Estimates, from a fitted model

# ML-estimated band gap [eV]
EuZn₂VN₄ = 1.65
Y₂O₂(RuN₂) = 0.83
LiAlS₂ = 4.84
CdSe₀.₉₄S₀.₀₆ = 1.74
Li₂ZrSe₃ (space group C2/c) = 1.80
Cu0.4Ni0.6P2O6 = 3.41
BaBiSO = 1.37
Al₂Ge₀.₅Si₀.₅O₅ = 7.62
Zn₀.₉₂Cd₀.₀₈TeSb₀.₀₁ = 2.14
Al0.86Ga0.14As0.56Sb0.44 (space group F-43m) = 1.55
K0.05Cs0.95GdTe4 = 0.95
Pb₅Br₆O₂ (space group C2/m) = 2.99
ZnSe₀.₀₆S₀.₉₄ = 3.47
RhAsSe₄ = 1.08
Cu₂ZnSn₀.₂Si₀.₈S₄ = 2.52
Cr₅InSe₈ = 0.81